Surrogate-model predictions

Within surrogate r2SCAN+rVV10, R-3m Bi2Te2S(0001) on P312 SrGeTeO6(11-22) is found to have a work of separation of 0.3 J/m². Within surrogate r2SCAN+rVV10, GaO2H (100) on a cubic CdSe (110) substrate is found to have a work of separation of 0.6 J/m². PdAs2 (100) on a Fe (110) substrate was studied in surrogate r2SCAN+rVV10, where its work of separation equals 2.8 J/m². Within surrogate r2SCAN+rVV10, InTaO4 (010) on a tetragonal ZrO2 (100) substrate is found to have a work of separation of 1.7 J/m². Within surrogate r2SCAN+rVV10, Ho (10-10) on a TaP (103) substrate is found to have a work of separation of 3.4 J/m². Within surrogate r2SCAN+rVV10, Ni2Ge (001) on a Hf2Ge (211) substrate is found to have a work of separation of 3.9 J/m². CaF2 (110) on a Bi2Al4O9 (010) substrate was studied in surrogate r2SCAN+rVV10, where its work of separation equals 0.5 J/m². Within surrogate r2SCAN+rVV10, CoAl (100) on a Co2AlSi2 (01-11) substrate is found to have a work of separation of 5.9 J/m². TbTe (100) on a TaB2 (10-12) substrate was studied in surrogate r2SCAN+rVV10, where its work of separation equals 2 J/m². Zr2Si (001) on a ZnF2 (100) substrate was studied in surrogate r2SCAN+rVV10 (remark: this method failed a lab check: work of separation), where its work of separation equals 2.8 J/m². Im-3m Cs(110) on Fd-3m LiGa(111) was studied in surrogate r2SCAN+rVV10, where its work of separation equals 0.4 J/m². LaCuO3 (01-12) on a BeS (100) substrate was studied in surrogate r2SCAN+rVV10 (remark: this method failed a lab check: work of separation), where its work of separation equals 2.3 J/m². Within surrogate r2SCAN+rVV10, WN (10-12) on a LiI (110) substrate (remark: this method failed a lab check: work of separation) is found to have a work of separation of 1.1 J/m². MnAl (001) on an Os (0001) substrate was studied in surrogate r2SCAN+rVV10, where its work of separation equals 5 J/m². Within surrogate r2SCAN+rVV10, a film of La (111) on ZrN (001) (remark: this method has passed no lab check, and failed one on pairs that react) is found to have a work of separation of 2.1 J/m². Within surrogate r2SCAN+rVV10, Im-3m Mo(100) on Pm-3m RbCaF3(110) (remark: this method failed a lab check: work of separation) is found to have a work of separation of 0.9 J/m². Cr3C2 (001) on a ScSe (100) substrate was studied in surrogate r2SCAN+rVV10, where its work of separation equals 2.3 J/m². Nb3S4 (11-20) on a Ge (111) substrate was studied in surrogate r2SCAN+rVV10 (remark: this method failed a lab check: work of separation), where its work of separation equals 1 J/m². Within surrogate r2SCAN+rVV10, Ni3C (01-12) on a Zr (0001) substrate is found to have a work of separation of 4.6 J/m². Within surrogate r2SCAN+rVV10, In (001) on a VN (100) substrate is found to have a work of separation of 0.8 J/m². Pm-3m Ba3SnO(100) on Im-3m Na(100) was studied in surrogate r2SCAN+rVV10, where its work of separation equals 0.7 J/m². Within surrogate r2SCAN+rVV10, Fm-3m GeTe(111) on P42/mnm MnO2(100) is found to have a work of separation of 0.9 J/m². Zr5Al3C (10-10) on a LaYO3 (100) substrate was studied in surrogate r2SCAN+rVV10 (remark: this method failed a lab check: work of separation), where its work of separation equals 1.9 J/m². RbO (011) on a ScNbO4 (110) substrate was studied in surrogate r2SCAN+rVV10, where its work of separation equals 0.3 J/m².